Neural-network predictions for possibly hypothetical materials:

compound, space group, theory, universal anisotropy index
NbPtZr, "I4/mmm, No. 139", ML-DFT (r2SCAN), 0.5